Surrogate-model predictions

At the ML-predicted HSE06 level, N on O's site next to Sn on Mg's site in rock-salt MgO shows a binding energy with the Fermi level at the valence band's top of -1.48 eV.

According to estimated HSE06, As at an O site next to Te in place of one O atom in HfO2 (space group Pca21) has a E_B (neutral) of 0.85 eV.